interface of LaAl0.75Sc0.25O3 with K0.5Ag0.5NbO3 on SrTiO3(001) by an ML model of a dielectric-dependent hybrid + SOC (remark: this method failed a lab check) -> E_v(first layer) - E_v(second layer) -0.56 eV
interface of In0.0625Al0.9375As0.25Sb0.75 with Hg0.0625Zn0.25Cd0.6875S0.0625Se0.9375 on InP(001) by ML-HSE06 + SOC (remark: this method failed a lab check) -> E_c(second layer) - E_c(first layer) -1.01 eV
tetragonal CdSnAs2(100) with a cubic AgCl(100) overlayer, fit 2 by ML-r2SCAN+rVV10 with HSE06 band edges -> E_v(film) - E_v(substrate) -1.03 eV
Mo2ZrO8 (Pmn21) by ML-r²SCAN -> B_0 47.7 GPa
Ca7H12I2 (11-20) surface (P-6) by ML-r2SCAN+rVV10 -> surface energy 0.68 J/m2
AgAsIrKSi (001) surface (Imm2) by ML-r²SCAN -> surface energy 0.38 J/m2
cubic SiGe(110) with a cubic RbF(100) overlayer by ML-r2SCAN+rVV10 with HSE06 band edges -> E_v(film) - E_v(substrate) -3.25 eV
Mg2ZrF8 (C2/m), at 300 K by ML-r²SCAN -> lattice thermal conductivity κ_pure of isotopically pure material 4.3 W/mK
cubic LaPd3(100)/orthorhombic Ca2Si(100) stack by ML-r2SCAN+rVV10 with HSE06 band edges (remark: this method failed a lab check) -> electron Schottky barrier 0.49 eV
FeIr2Sc (Pmmm) by ML-r²SCAN -> B_0 206 GPa
La2Mg4O10Zn3 (211) surface (Pcca) by ML-r²SCAN -> ionization energy 4.80 eV
AlAuNbNi (P4mm) by ML-r²SCAN -> predicted E_g 0.00 eV